Estimates, from a fitted model

For each compound: ML-estimated melting point [K]; ML-estimated highest optical phonon frequency [cm^-1]
GeCu is 735 250
Mg2Ga4SnTe2Se7 is 1114 310
Sr2Al5Cu3 is 1165 330
Ti2MoC3 is 2955 690
ClF5 (chlorine(V) fluoride) is 163 880
Cc Li2In2SiTe6 is 909 420
LiI3 is 478 280
SrPd3 is 1579 200
Sr0.09Hg0.91F2 is 849 350
orthorhombic RbSc2F7 (Cmmm) is 1306 560
Na2GeSe3 is 827 310
K2MgGe3Se8 is 844 350
Pb0.9Sn0.06S0.94Te0.1 is 1116 190
Bi2Rh3SO is 1244 480
Zn3In2Se2 is 867 220
Si3Ce6Tl2Ru3 is 1332 350
Zr2Zn3F14 is 1068 640
InCl3 (indium trichloride) is 681 310
Cs3PrBr6 is 1035 170
Sc26Bi9Ru8 is 1520 280
LiZrF5 is 971 640
YbAl4 is 1268 330
Mn5Sn3 is 1232 250
Cs2NiI4 is 709 210
PbBr4 (plumbic bromide) is 394 230
TbYO3 is 2466 620
F (elemental fluorine) is 78.0 1100
SeF4 (selenium(IV) fluoride) is 250 760
Ca5C3 is 1497 630
Ga3Cu7 is 962 260
AsIn2S is 1119 290
CBr3 is 274 920